Estimates for ideal, clean interfaces

1. orthorhombic SrRuO<sub>3</sub>(010)/cubic LaMg(100): estimated r²SCAN+rVV10 interfacial work of separation 5.74 J/m2
2. bcc Cr(100)/fcc Rh(111): estimated r²SCAN+rVV10 interfacial work of separation 4.68 J/m2
3. A15 Cr<sub>3</sub>Si(100)/tetragonal ThOTe(001): estimated r²SCAN+rVV10 (remark: this method failed a lab check: work of separation) interfacial work of separation 1.07 J/m2
4. P42/mnm NiF2(100) on F-43m InSb(100): estimated r²SCAN+rVV10 interfacial work of separation 0.5 J/m2
5. Fm-3m HoAs(100) on C2/m Ni3Sn4(001): estimated r²SCAN+rVV10 interfacial work of separation 1.29 J/m2
6. bcc K(100)/monoclinic HfSe<sub>3</sub>(001): estimated r²SCAN+rVV10 (remark: this method failed a lab check: work of separation) interfacial work of separation 1.24 J/m2
7. tetragonal Ti<sub>3</sub>Ge(110)/MAX-phase Ti<sub>2</sub>GaN(0001): estimated r²SCAN+rVV10 interfacial work of separation 3.95 J/m2
8. α-Pt<sub>2</sub>Si(100)/cubic Fe<sub>3</sub>O<sub>4</sub>(100): estimated r²SCAN+rVV10 interfacial work of separation 1.91 J/m2
9. tetragonal MnIr(112)/pyrite-type PdSb<sub>2</sub>(110): estimated r²SCAN+rVV10 interfacial work of separation 3.1 J/m2
10. fcc Cu(110)/tetragonal Sr<sub>4</sub>As<sub>2</sub>O(101): estimated r²SCAN+rVV10 (remark: this method failed a lab check: work of separation) interfacial work of separation 1.49 J/m2
11. pyrochlore Bi<sub>2</sub>Ru<sub>2</sub>O<sub>7</sub>(100)/tetragonal RbAlF<sub>4</sub>(001): estimated r²SCAN+rVV10 (remark: this method failed a lab check: work of separation) interfacial work of separation 0.72 J/m2
12. fcc Cu(111)/η′-Cu<sub>6</sub>Sn<sub>5</sub>(001): estimated r²SCAN+rVV10 interfacial work of separation 2.42 J/m2